| compound | space group | system | method | remark | result |
|---|---|---|---|---|---|
| YBi5Ti3MoO18 | P1 | - | ML-DFT-r2SCAN | - | shear modulus 52 GPa |
| a-Ti-Nb-Ta-Hf-O (cation ratio Ti:Nb:Ta:Hf = 29:27:22:22) | - | - | ML-r2SCAN with HSE06's shift | a learned potential made the glass; this method failed a lab check | predicted optical band gap (Tauc) 4.2 eV |
| Y8Zr3C3Se3O3 | P2_1/m | - | ML-DFT-r2SCAN | - | predicted band gap 0.0 eV |
| crystalline Zr3WC4 on top of a-ZrO2 | - | - | ML-DFT-r2SCAN | a learned potential made the glass; this method failed a lab check | effective work function of the metal on the dielectric 4.0 eV |
| Au3Te6S4 | P-1 | neutral vacant sulfur site (VS), S-rich | ML-r2SCAN+rVV10 | - | formation enthalpy 0.8 eV |
| Fm-3m ZrO2(111) on Pnma MoO3(100) | - | - | ML-r2SCAN+rVV10 with HSE06 band edges | - | ΔE_v (ZrO2 relative to MoO3) 2.0 eV |
| ordered Ba0.5Sr1.5H6PbO6 | I4mm | - | ML-r2SCAN+rVV10 | - | CBM effective mass 0.7 m₀ |
| Al2SnI6 | R3 | - | ML-r2SCAN+rVV10 | - | CBM effective mass 1.1 m₀ |